Learned estimates of DFT results for possibly hypothetical materials (not first-principles results)

We ran ML-r²SCAN+rVV10 with HSE06 band edges on Cu(111)/β-silicon nitride-type Si3N4(10−10) and found that its ΦBn is 3.70 eV. We ran ML-r²SCAN+rVV10 with HSE06 band edges on Ag(111)/MgF2(100) and found that its ΦBn is 2.40 eV. When Pt(001)/Na2O(111) is calculated with ML-r²SCAN+rVV10 with HSE06 band edges, the ΦBn is 2.57 eV. When CuAu(101)/Sr-terminated SrSnO3(010) is calculated with ML-r²SCAN+rVV10 with HSE06 band edges, the ΦBn is 0.96 eV. We ran ML-r²SCAN+rVV10 with HSE06 band edges on Re(0001)/WO3(001) and found that its ΦBn is 0.21 eV. We ran ML-r²SCAN+rVV10 with HSE06 band edges on W(110)/MgO(001) and found that its ΦBn is 3.28 eV. When Rh(111)/ThO2(111) is calculated with ML-r²SCAN+rVV10 with HSE06 band edges, the ΦBn is 2.88 eV. We ran ML-r²SCAN+rVV10 with HSE06 band edges on Rh(001)/BaWO4(101) and found that its ΦBn is 2.55 eV. We ran ML-r²SCAN+rVV10 with HSE06 band edges on Ga(010)/Sr-terminated SrHfO3(101) and found that its ΦBn is 2.05 eV. When Pt(001)/ZnO(10−10) is calculated with ML-r²SCAN+rVV10 with HSE06 band edges, the ΦBn is 0.66 eV. We ran ML-r²SCAN+rVV10 with HSE06 band edges on Co(0001)/Y2SiO5(−111) and found that its ΦBn is 2.95 eV. We ran ML-r²SCAN+rVV10 with HSE06 band edges on Au(111) on CaWO4(001) (scheelite structure) and found that its ΦBn is 1.86 eV. When Nb(110)/K-terminated KMgF3(001) is calculated with ML-r²SCAN+rVV10 with HSE06 band edges, the ΦBn is 3.12 eV. When Cd(0001)/Sr-terminated SrHfO3(010) is calculated with ML-r²SCAN+rVV10 with HSE06 band edges, the ΦBn is 2.66 eV. We ran ML-r²SCAN+rVV10 with HSE06 band edges on Pt3Sn(111) on ZnF2(100) (rutile structure) and found that its ΦBn is 1.55 eV. When CuAu(101)/MgF2(110) is calculated with ML-r²SCAN+rVV10 with HSE06 band edges, the ΦBn is 3.19 eV. We ran ML-r²SCAN+rVV10 with HSE06 band edges on Cu3Au(111)/tetragonal zirconia-type HfO2(001) and found that its ΦBn is 1.81 eV. We ran ML-r²SCAN+rVV10 with HSE06 band edges on NiAl(110)/WO3(010) and found that its ΦBn is -0.10 eV. We ran ML-r²SCAN+rVV10 with HSE06 band edges on Al(111)/polar orthorhombic hafnia-type ZrO2(100) and found that its ΦBn is 1.12 eV. When Bi(0001)/Al2SiO5(101) is calculated with ML-r²SCAN+rVV10 with HSE06 band edges, the ΦBn is 2.72 eV. When Sr(111)/Nb2O5(110) is calculated with ML-r²SCAN+rVV10 with HSE06 band edges, the ΦBn is 0.29 eV. We ran ML-r²SCAN+rVV10 with HSE06 band edges on Ru(0001)/CaMoO4(001) and found that its ΦBn is 0.82 eV. We ran ML-r²SCAN+rVV10 with HSE06 band edges on Al(111)/KTaO3(110) and found that its ΦBn is -0.56 eV. We ran ML-r²SCAN+rVV10 with HSE06 band edges on Zn(0001)/AlN(10−10) and found that its ΦBn is 2.70 eV.